compound; symmetry; functional; shear modulus [GPa]
FrTlIn₆Te₁₀ (francium thallium indium telluride); C2/m; ML-r2SCAN+rVV10; 9
intermetallic Pt₃AgZn₄; Pmmm; ML-r2SCAN meta-GGA; 57
GaMo₄N₆ (gallium molybdenum nitride); Fdd2; ML-r2SCAN+rVV10; 140
CaThB₂N₄; R32; ML-r2SCAN meta-GGA; 58
La₁₅ZrN₁₆ (lanthanum zirconium nitride); Im3̄m; ML-r2SCAN meta-GGA; 73
Na3Np2TiS6; C2/m; ML-r2SCAN+rVV10; 34
AgZnMgF6; C2/c; ML-r2SCAN+U; 27
intermetallic Hf₁₀Zr₃Ti₂Au₄₅; Fddd; ML-r2SCAN meta-GGA; 39